Surrogate-model predictions for materials that may not exist (not calculations):

ML-r2SCAN+rVV10 run on Hf(0001) bonded to ζ-Fe2N-type V2C(111) (remark: this method failed a lab check) finished: work of separation = 4.2 J m⁻²
ML-HSE06 + spin-orbit coupling run on junction between InxGa1−xSb (x = 0.5625) and MgS, (001) orientation, at the in-plane lattice constant of InP (remark: this method failed a lab check) finished: conduction band step from In0.5625Ga0.4375Sb to MgS = 0.6 eV
ML-DFT-r2SCAN run on tetragonal GaAg2BSe4 (I-4, tetragonal), T/K = 300 finished: lattice thermal conductivity without isotope scattering = 0.6 W m-1 K-1
ML-DFT-r2SCAN run on hexagonal Al2W3Ge (P63/mmc, hexagonal), aluminum–tungsten anti-site defect pair, charge: 0 finished: swap energy ΔE_swap for two nearby atoms = 0.8 eV